Neural-network predictions for materials that may not exist (not calculations):

ML-r²SCAN with HSE06 band edges run on Sr2CaC6O6N6 (R-3), N on O's site (remark: further charges may be stable) finished: (0/+) level relative to the valence band maximum = 1.46 eV
ML-DFT-HSE06 run on IrPTe (Pbca), Se on P's site (remark: further charges may be stable) finished: (0/+) level relative to the valence band maximum = 1.39 eV
ML-DFT-HSE06 run on In₂O₃ (Ia-3), Cu interstitial defect (remark: further charges may be stable) finished: (0/+) level relative to the valence band maximum = 2.64 eV
ML-r²SCAN with HSE06 band edges run on CaAg₂O₂ (I4₁/amd), Dy atom occupying an Ag lattice site (remark: further charges may be stable; 4f levels left out) finished: (0/+) level relative to the valence band maximum = 2.33 eV
ML-r²SCAN with HSE06 band edges run on Ba₂Y₂O₅ (C2/m), In atom occupying an O lattice site (remark: further charges may be stable) finished: (0/+) level relative to the valence band maximum = 2.95 eV
ML-DFT-HSE06 run on Ba₂AlNbO₆ (P-3m1), Li interstitial defect (remark: further charges may be stable) finished: (0/+) level relative to the valence band maximum = 3.91 eV
ML-r²SCAN+rVV10 with HSE06 band edges run on RbAgZrS3 (P21/m), La on Rb's site (remark: further charges may be stable) finished: (0/+) level relative to the valence band maximum = 1.60 eV
ML-DD-RSH-CAM run on KAgTe (Pnma), native Ag interstitial (remark: further charges may be stable) finished: (0/+) level relative to the valence band maximum = 1.88 eV
ML-DD-RSH-CAM run on Rb₂Mn₂S₂O₇ (Cm), Nd atom occupying a Mn lattice site (remark: further charges may be stable; 4f levels left out) finished: (0/+) level relative to the valence band maximum = 4.78 eV
ML-DFT-HSE06 run on CsCaF₃ (Pnma), La atom occupying a Ca lattice site (remark: further charges may be stable) finished: (0/+) level relative to the valence band maximum = 8.24 eV
ML-DFT-HSE06 run on MgGeN₂ (Pna2₁), Fe atom occupying a Mg lattice site (remark: further charges may be stable) finished: (0/+) level relative to the valence band maximum = 1.92 eV
ML-DFT-HSE06 run on Cu₂CdSnSe₃S (Cm), H interstitial defect (remark: further charges may be stable) finished: (0/+) level relative to the valence band maximum = 0.73 eV
ML-r²SCAN with HSE06 band edges run on Ba(N₃)₂ (P2₁/m), O atom occupying a N lattice site (remark: further charges may be stable) finished: (0/+) level relative to the valence band maximum = 1.96 eV
ML-DFT-HSE06 run on Sr2Bi2O5 (P21/m), Sn on Bi's site (remark: further charges may be stable) finished: (0/+) level relative to the valence band maximum = 1.66 eV
ML-DFT-HSE06 run on Ca4SnTe5 (P21/m), Te vacancy (remark: further charges may be stable) finished: (0/+) level relative to the valence band maximum = 1.08 eV
ML-r²SCAN with HSE06 band edges run on BaLa₂ZnO₅ (I4/mcm), Ni atom occupying a Zn lattice site (remark: further charges may be stable) finished: (0/+) level relative to the valence band maximum = 1.50 eV